# Output of a DFT surrogate for known or invented materials

ML-r²SCAN run on monoclinic Mg3ZrGaPd5 in P21/m, No. 11 finished: elastic constant (C44) = 45.5 GPa
ML-r²SCAN+rVV10 shifted to the HSE06 gap run on KNa3Br4 in Cmmm finished: birefringence at 589 nm = 0.0013
ML-r²SCAN+U run on CoZr(AsO4)2 in I-4m2 finished: vibrational free energy (50 K) = 75.1 meV/atom
ML-r²SCAN+rVV10 run on tetragonal In4ScSe5 in P4/nmm, No. 129 finished: resistivity times mean free path along best axis = 19.5 ×10⁻¹⁶ Ω m²
ML-r²SCAN+U+rVV10 run on tetragonal Cs2MoFCl5 in I4mm, No. 107 finished: Debye temperature of the mean phonon frequency = 299 K
ML-r²SCAN run on monoclinic Ca2AgO3 in C2/m, No. 12, (011) slab, from the bulk band edges finished: electron affinity = 3.73 eV
ML-r²SCAN+rVV10 run on rhombohedral Sc4P3 in R-3m, No. 166 finished: elastic constant (C13) = 44 GPa
ML-r²SCAN+U run on trigonal Ac3NiGa2O9 in P-3m1, No. 164 finished: resistivity times mean free path along worst axis = 173 ×10⁻¹⁶ Ω m²
ML-r²SCAN run on monoclinic Ca12Zr4In3Ir7Au2 in Pm, No. 6 finished: resistivity times mean free path along best axis = 23.5 ×10⁻¹⁶ Ω m²
ML-r²SCAN+rVV10 with HSE06 band edges run on monoclinic HfO2(10-1) on top of GeAsSe(001) finished: conduction offset (film less substrate) = 2.40 eV
ML-r²SCAN + spin-orbit coupling run on triclinic C6H5Br2F in P-1, No. 2 finished: conduction spin splitting = 0.0 meV
ML-r²SCAN run on monoclinic LaAuH5 in C2/c, No. 15 finished: reflectance (550 nm) = 21.5 %